- film of HfS3(001) on CdZnTe2(100) [zincblende (110)]: ML-r²SCAN+rVV10 (remark: this method failed a lab check) work of separation per unit area 0.20 J/m2
- P63/mmc SrAgP(10-10) on C2/c Li3TaO4(001): ML-r²SCAN+rVV10 (remark: this method failed a lab check) work of separation per unit area 0.63 J/m2
- film of As2Te3(100) on TaON(11-1): ML-r²SCAN+rVV10 (remark: this method failed a lab check) work of separation per unit area 0.36 J/m2
- film of ThOSe(001) on CsGeI3(11-20): ML-r²SCAN+rVV10 (remark: this method failed a lab check) work of separation per unit area 0.20 J/m2
- Pnma SrNbO3(101) on Fdd2 Ag2O3(010): ML-r²SCAN+rVV10 (remark: this method failed a lab check) work of separation per unit area 5.96 J/m2
- film of Ni3Se2(10-11) on FeSi(100): ML-r²SCAN+rVV10 (remark: this method failed a lab check) work of separation per unit area 2.18 J/m2
- film of Co2Si(100) on InSe(0001) (P6_3/mmc): ML-r²SCAN+rVV10 (remark: this method failed a lab check) work of separation per unit area 1.45 J/m2
- Cmcm BaZnOS(010) on I4/mmm Ba4Sb2O(101): ML-r²SCAN+rVV10 (remark: this method failed a lab check) work of separation per unit area 0.51 J/m2
- film of In(110) on CuScO2(11-20), lattice match 3: ML-r²SCAN+rVV10 (remark: this method failed a lab check) work of separation per unit area 0.81 J/m2
- R-3m Ba3Nb2O8(01-12) on P-1 HfZrO4(101) [baddeleyite (-101)]: ML-r²SCAN+rVV10 (remark: this method failed a lab check) work of separation per unit area 1.55 J/m2
- film of Ge(100) on TiS3(001): ML-r²SCAN+rVV10 (remark: this method failed a lab check) work of separation per unit area 0.70 J/m2
- R-3 Mo3Te4(10-11) on P42/nmc ZrO2(100): ML-r²SCAN+rVV10 (remark: this method failed a lab check) work of separation per unit area 0.65 J/m2
- film of ZnGeAs2(110) on hexagonal MoTe2(0001): ML-r²SCAN+rVV10 (remark: this method failed a lab check) work of separation per unit area 0.28 J/m2
- R-3m RbSmS2(0001) on Pm-3m RuAl(110): ML-r²SCAN+rVV10 (remark: this method failed a lab check) work of separation per unit area 0.36 J/m2
- film of rock-salt NbN(100) on Y2O3(110): ML-r²SCAN+rVV10 (remark: this method failed a lab check) work of separation per unit area 1.34 J/m2
- I-42d MgGeAs2(100) on F-43m LiAlSi(110): ML-r²SCAN+rVV10 (remark: this method failed a lab check) work of separation per unit area 1.26 J/m2
- P63/mmc MoTe2(0001) on P4/nmm LaOF(100): ML-r²SCAN+rVV10 (remark: this method failed a lab check) work of separation per unit area 0.34 J/m2
- film of Gd3Ga5O12(110) on Ca2ZnN2(001): ML-r²SCAN+rVV10 (remark: this method failed a lab check) work of separation per unit area 1.85 J/m2
- film of La2TiO5(001) on K2MgH4(001): ML-r²SCAN+rVV10 (remark: this method failed a lab check) work of separation per unit area 0.68 J/m2
- film of hexagonal YSi2(10-11) on YScO3(001): ML-r²SCAN+rVV10 (remark: this method failed a lab check) work of separation per unit area 1.39 J/m2
- film of hexagonal CdSe(10-10) on orthorhombic CaSnO3(010): ML-r²SCAN+rVV10 (remark: this method failed a lab check) work of separation per unit area 0.88 J/m2
- film of CaPtO3(001) on Mg2Sn(110): ML-r²SCAN+rVV10 (remark: this method failed a lab check) work of separation per unit area 2.56 J/m2
- film of TiRu(110) on cubic CuI(110): ML-r²SCAN+rVV10 (remark: this method failed a lab check) work of separation per unit area 1.84 J/m2
- film of TbPO4(100) on TlAsS2(001): ML-r²SCAN+rVV10 (remark: this method failed a lab check) work of separation per unit area 0.48 J/m2
- film of Hf3AlN(001) on TaGe2(10-10), lattice match 4: ML-r²SCAN+rVV10 (remark: this method failed a lab check) work of separation per unit area 3.44 J/m2
- Pm-3m FeRh(111) on Pmmn TaNi3(100): ML-r²SCAN+rVV10 (remark: this method failed a lab check) work of separation per unit area 4.49 J/m2
- film of AlSb(110) on TaIr3(110): ML-r²SCAN+rVV10 (remark: this method failed a lab check) work of separation per unit area 3.61 J/m2
- P3121 AlPO4(10-10) on P63/mmc BN(0001): ML-r²SCAN+rVV10 (remark: this method failed a lab check) work of separation per unit area 0.19 J/m2
- film of As2Te3(100) on cubic ZnS(110): ML-r²SCAN+rVV10 (remark: this method failed a lab check) work of separation per unit area 0.26 J/m2
- film of Ni3C(10-14) on ZnCr2O4(110), lattice match 2: ML-r²SCAN+rVV10 (remark: this method failed a lab check) work of separation per unit area 2.24 J/m2
- film of Au(111) on MgAu(110): ML-r²SCAN+rVV10 (remark: this method failed a lab check) work of separation per unit area 2.29 J/m2
- film of rhombohedral GeTe(11-20) on Au(110): ML-r²SCAN+rVV10 (remark: this method failed a lab check) work of separation per unit area 1.43 J/m2